Surrogate-model predictions

Crystal  Method  Remark  Result
tetragonal TiAl(110) on top of cubic KCl(100)  ML-estimated r2SCAN+rVV10  this method failed a lab check: work of separation  work per unit area to separate the interface into two free surfaces 0.3 J/m2
P6/mmm ThNi2(10-10) on P-3m1 Ag2BaS2(10-11)  ML-estimated r2SCAN+rVV10  this method failed a lab check: work of separation  work per unit area to separate the interface into two free surfaces 1.6 J/m2
Pm-3m TiIr3(100) on Cmc21 Sr2Nb2O7(010)  ML-estimated r2SCAN+rVV10  this method failed a lab check: work of separation  work per unit area to separate the interface into two free surfaces 1.6 J/m2
P63/mmc Lu(0001) on Pm-3n W(100)  ML-estimated r2SCAN+rVV10  -  work per unit area to separate the interface into two free surfaces 4.3 J/m2
hexagonal LaCu$_2$(0001) on top of cubic InAs(110)  ML-estimated r2SCAN+rVV10  this method failed a lab check: work of separation  work per unit area to separate the interface into two free surfaces 1.6 J/m2
CuAu(101) on top of O-ended PtCoO$_2$(01$\bar{1}$1)  ML-estimated r2SCAN+rVV10  this method has passed no lab check, and failed one on pairs that react  reversible work per unit area to separate the interface into two free surfaces 1.8 J/m2
L10 MnPt(101) on top of orthorhombic Sr$_2$Si(010)  ML-estimated r2SCAN+rVV10  this method failed a lab check: work of separation  work per unit area to separate the interface into two free surfaces 2.1 J/m2
hexagonal MnSb(10$\bar{1}$0) on top of hexagonal CaIn$_2$P$_2$(10$\bar{1}$0)  ML-estimated r2SCAN+rVV10  this method failed a lab check: work of separation  work per unit area to separate the interface into two free surfaces 0.9 J/m2
antifluorite K$_2$S(111) on top of hexagonal BeO(10$\bar{1}$0)  ML-estimated r2SCAN+rVV10  -  work per unit area to separate the interface into two free surfaces 0.5 J/m2
hexagonal PtSn(10$\bar{1}$0) on top of rhombohedral CdCN$_2$(11$\bar{2}$0)  ML-estimated r2SCAN+rVV10  this method failed a lab check: work of separation  work per unit area to separate the interface into two free surfaces 0.9 J/m2
Cr(110) on CeO2(111) (fluorite structure)  ML-estimated r2SCAN+rVV10  this method failed a lab check: a work of adhesion's change between two substrates  reversible work per unit area to separate the interface into two free surfaces 2.8 J/m2
La(001) on top of YF$_3$(111)  ML-estimated r2SCAN+rVV10  this method failed a lab check: a work of adhesion's change between two substrates  reversible work per unit area to separate the interface into two free surfaces 0.9 J/m2
L21 Co$_2$FeAl(110) on top of cubic ScAl$_3$(111)  ML-estimated r2SCAN+rVV10  -  work per unit area to separate the interface into two free surfaces 3.5 J/m2
Pnnm RuSb2(110) on I-42d CuInTe2(110)  ML-estimated r2SCAN+rVV10  -  work per unit area to separate the interface into two free surfaces 0.6 J/m2
cubic NbC(100) on top of cubic Ir(100)  ML-estimated r2SCAN+rVV10  -  work per unit area to separate the interface into two free surfaces 3.6 J/m2
SiO$_2$(101) (I$\bar{4}$2d) on top of rhombohedral GaF$_3$(0001)  ML-estimated r2SCAN+rVV10  -  work per unit area to separate the interface into two free surfaces 2.8 J/m2
monoclinic Nb$_6$C$_5$(110) on top of L10 NbIr(100)  ML-estimated r2SCAN+rVV10  -  work per unit area to separate the interface into two free surfaces 4.8 J/m2
cubic TaN(100) on top of trigonal IrGe$_4$(10$\bar{1}$0)  ML-estimated r2SCAN+rVV10  -  work per unit area to separate the interface into two free surfaces 1.9 J/m2
CsCl-type HoHg(110) on top of C15 YRh$_2$(100)  ML-estimated r2SCAN+rVV10  -  work per unit area to separate the interface into two free surfaces 3.1 J/m2
hexagonal Tc(10$\bar{1}$0) on top of fcc Ag(100)  ML-estimated r2SCAN+rVV10  -  work per unit area to separate the interface into two free surfaces 2.9 J/m2
rhombohedral RbHoSe$_2$(10$\bar{1}$4) on top of trigonal MgBr$_2$(0001)  ML-estimated r2SCAN+rVV10  -  work per unit area to separate the interface into two free surfaces 0.2 J/m2
cubic TbHg(111) on top of tetragonal TmOI(001)  ML-estimated r2SCAN+rVV10  this method failed a lab check: work of separation  work per unit area to separate the interface into two free surfaces 1 J/m2
cubic HoTl(100) on top of bcc Na(100)  ML-estimated r2SCAN+rVV10  -  work per unit area to separate the interface into two free surfaces 1.1 J/m2
TaN(11$\bar{2}$0) (P$\bar{6}$2m) on top of hexagonal BaAg$_5$(10$\bar{1}$0)  ML-estimated r2SCAN+rVV10  -  work per unit area to separate the interface into two free surfaces 1.7 J/m2